{"compound": "film of MgNi on a-HfO₂, with 7 interfacial O atoms per nm²", "method": "ML-r²SCAN", "remark": "a learned potential made the glass", "work of separation W_sep without relaxation [J/m^2]": 3.59}
{"compound": "bilayer GeSe2", "method": "ML-r²SCAN+rVV10", "remark": "this method failed a lab check", "work of separation [J/m^2]": 0.262}
{"compound": "HfBe₄PbO₇", "space_group": "P6₃mc", "method": "ML-r²SCAN", "static ε_r": 29.4}
{"compound": "Cu host with Ga solute at T = 400 K", "method": "ML-r²SCAN", "grain boundary segregation free energy [eV]": -0.23}
{"compound": "Hg₂GeSe₄(001) deposited on GaAs(110)", "method": "ML-r²SCAN+rVV10 with HSE06 band edges", "band offset VBM(film) − VBM(substrate) [eV]": -0.65}
{"compound": "LiC₆", "space_group": "P6̄m2", "system": "Li vacancy diffusion, path: the easiest", "method": "ML-r²SCAN on a learned potential's paths", "E_mig [eV]": 0.80}
{"compound": "BeCuF4", "space_group": "P21/c", "method": "ML-HSE", "electronic contribution to the dielectric constant": 2.10}
{"compound": "AlCa₆Sb₂", "space_group": "P6̄2m", "method": "ML-r²SCAN+rVV10", "incompressibility [GPa]": 36.1}
{"compound": "junction between SrZr₀.₅Sn₀.₅O₃ and KNbO₃, coherently strained to (001)-oriented KTaO₃", "method": "an ML model of a dielectric-dependent hybrid with spin–orbit coupling", "remark": "this method failed a lab check", "band offset VBM(first layer) − VBM(second layer) [eV]": -0.64}
{"compound": "AgAlTeS", "space_group": "I212121", "method": "ML-r²SCAN", "effective mass of holes [m₀]": 1.01}
{"compound": "amorphous Si82Ti18 oxide", "method": "ML-r²SCAN", "remark": "a learned potential made the glass", "ΔE_f [eV per atom]": -2.94}
{"compound": "Ga₄NiTa", "space_group": "Cmcm", "method": "ML-r²SCAN", "bulk resistivity at room temperature [μΩ cm]": 33.6}
{"compound": "NaPo₂P₃O₁₂", "space_group": "C2", "method": "ML-r²SCAN+U", "effective mass of holes [m₀]": 3.3}
{"compound": "film of Mo₃Ir on a-ZrO₂", "method": "ML-r²SCAN", "remark": "a learned potential made the glass; this method failed a lab check", "Φ_m,eff [eV]": 4.13}
{"compound": "ordered Mg₀.₁₂₅Zn₀.₈₇₅O", "space_group": "Cm", "system": "substitutional Ga on the Zn site (Ga_Zn), at the allowed chemical potentials that minimize its formation energy", "method": "ML-r²SCAN with HSE06 band edges", "remark": "further charges may be stable", "formation energy with the Fermi level at midgap [eV]": -1.03}
{"compound": "a-Si₀.₈Er₀.₂O₁.₉ on Ga₂AsP", "method": "ML-r²SCAN with hybrid band edges", "remark": "a learned potential made the glass; this method failed a lab check; 4f levels left out", "electron tunneling barrier [eV]": 3.00}
{"compound": "single-layer PtSe₂/Al(110) interface", "method": "ML-r²SCAN+rVV10", "ideal work of separation (unrelaxed) [J/m^2]": 0.85}
{"compound": "Pd2TiZn4", "space_group": "I4/mmm", "method": "ML-r²SCAN", "plasma frequency [eV]": 3.81}
{"compound": "Y₃K₂Se₄O₁₇F", "space_group": "Cc", "method": "ML-r²SCAN", "predicted band gap [eV]": 4.81}
{"compound": "VInZnO₄(111̄) surface", "space_group": "C2/m", "method": "ML-r²SCAN+rVV10", "surface energy per unit area [J/m^2]": 1.34}
{"compound": "LaBaKSiO₅", "space_group": "Ima2", "method": "ML-r²SCAN", "effective mass of electrons [m₀]": 0.69}
{"compound": "W₂RbZnO₈", "space_group": "Pc", "method": "ML-r²SCAN+U", "effective mass of holes [m₀]": 7.4}
{"compound": "Ti₃AlC(110) with a ZnTe(110) overlayer", "method": "ML-r²SCAN+rVV10", "remark": "this method failed a lab check", "work of separation [J/m^2]": 2.45}
{"compound": "NiSrGe₂(101̄4) surface", "space_group": "R3̄m", "method": "ML-r²SCAN", "surface energy per unit area [J/m^2]": 0.77}